Machine-learning estimates, not calculations

According to ML-r2SCAN+rVV10, a monoclinic NbSe₃(001)/cubic ScAl₃(110) junction has a work of separation of 1.7 J/m².

At the ML-r2SCAN+rVV10 level, a cubic HfRu(111)/tetragonal Nb₄O₅(201) junction shows a work of separation of 2.98 J/m².

At the ML-r2SCAN+rVV10 level, a tetragonal Hf₃Si₂(100)/orthorhombic Ti₂Se(100) junction shows a work of separation of 3.11 J/m².

At the ML-r2SCAN+rVV10 level, C2/m NbAs2(001) on Immm Ti3B4(001) shows a work of separation of 3.22 J/m².

According to ML-r2SCAN+rVV10, Cu(111) deposited on Ni₂B(112) (remark: this method has passed no lab check, and failed one on pairs that react) has a work of separation of 3.56 J/m².

According to ML-r2SCAN+rVV10, an orthorhombic Ti₆Ge₅(010)/cubic ScN(100) junction (remark: this method failed a lab check: work of separation) has a work of separation of 1.45 J/m².

According to ML-r2SCAN+rVV10, Pm-3m BaSnO3(100) on I-42m Cu2ZnSiTe4(001) has a work of separation of 0.98 J/m².

According to ML-r2SCAN+rVV10, Fdd2 Y3Ge5(001) on P4/nmm AgLaOS(102) (remark: this method failed a lab check: work of separation) has a work of separation of 1.28 J/m².

According to ML-r2SCAN+rVV10, a W(110) (Im-3m)/orthorhombic VB(001) junction has a work of separation of 5.62 J/m².

At the ML-r2SCAN+rVV10 level, a rhombohedral LiPb(11-20)/cubic LaMg(100) junction shows a work of separation of 1.5 J/m².

At the ML-r2SCAN+rVV10 level, Fm-3m Rh2P(110) on Ama2 Sr2GeSe4(100) (remark: this method failed a lab check: work of separation) shows a work of separation of 0.98 J/m².

According to ML-r2SCAN+rVV10, a hexagonal MoP(0001)/monoclinic Gd₃BiO₃(100) junction (remark: this method failed a lab check: work of separation) has a work of separation of 2.88 J/m².

At the ML-r2SCAN+rVV10 level, a cubic LaSn₃(100)/orthorhombic Ni₂Si(001) junction shows a work of separation of 2.5 J/m².

According to ML-r2SCAN+rVV10, Cmcm La3TaO7(110) on P63mc ZnS(0001)A has a work of separation of 1.54 J/m².

At the ML-r2SCAN+rVV10 level, Ti(0001) deposited on LaAlO₃(11−20) (remark: this method failed a lab check: a work of adhesion's change between two substrates) shows a work of separation of 2.5 J/m².

At the ML-r2SCAN+rVV10 level, an orthorhombic Na₂PtO₂(001)/SiC(100) (F-43m) junction shows a work of separation of 1.56 J/m².

At the ML-r2SCAN+rVV10 level, Fm-3m ThN(111) on F-43m InAs(100) (remark: this method failed a lab check: work of separation) shows a work of separation of 2.11 J/m².

According to ML-r2SCAN+rVV10, a hexagonal K₃Bi(0001)/orthorhombic LaOS(110) junction has a work of separation of 0.92 J/m².

According to ML-r2SCAN+rVV10, an orthorhombic SrZrO₃(010)/cubic RbF(100) junction has a work of separation of 1.54 J/m².

At the ML-r2SCAN+rVV10 level, P4/mmm Ca3BN3(110) on C2/c Al2Ge2O7(100) shows a work of separation of 1.07 J/m².

At the ML-r2SCAN+rVV10 level, a rhombohedral NaLuS₂(10-14)/cubic ScF₃(100) junction shows a work of separation of 0.81 J/m².

According to ML-r2SCAN+rVV10, a tetragonal TaMoN(001)/trigonal Ta₂C(10-10) junction has a work of separation of 3.72 J/m².

At the ML-r2SCAN+rVV10 level, an orthorhombic YBO₃(100)/tetragonal MnO₂(110) junction shows a work of separation of 1.31 J/m².

At the ML-r2SCAN+rVV10 level, Fddd Sc2Se3(001) on F-43m LiZnP(110) shows a work of separation of 1.1 J/m².

According to ML-r2SCAN+rVV10, a cubic RbCl(110)/orthorhombic GeAsSe(001) junction has a work of separation of 0.21 J/m².

At the ML-r2SCAN+rVV10 level, Pb(001) deposited on Co-terminated CoSi(111) (remark: this method has passed no lab check, and failed one on pairs that react) shows a work of separation of 1.56 J/m².

At the ML-r2SCAN+rVV10 level, P63/mmc Hf2S(10-10) on Fm-3m Co2MnSi(211) shows a work of separation of 2.62 J/m².

According to ML-r2SCAN+rVV10, an orthorhombic Pd₃S(001)/hexagonal Ti₃Al(20-21) junction has a work of separation of 3.84 J/m².

According to ML-r2SCAN+rVV10, Al(001) on ZrSi(111) (FeB structure) (remark: this method has passed no lab check, and failed one on pairs that react) has a work of separation of 2.44 J/m².

According to ML-r2SCAN+rVV10, a cubic HfRu(110)/orthorhombic Sc₂Se₃(001) junction (remark: this method failed a lab check: work of separation) has a work of separation of 1.73 J/m².

According to ML-r2SCAN+rVV10, a tetragonal Mo₂B(001)/tetragonal PtS(101) junction (remark: this method failed a lab check: work of separation) has a work of separation of 3.42 J/m².

According to ML-r2SCAN+rVV10, a cubic FeNi₃(110)/monoclinic ZnWO₄(010) junction (remark: this method failed a lab check: work of separation) has a work of separation of 1.45 J/m².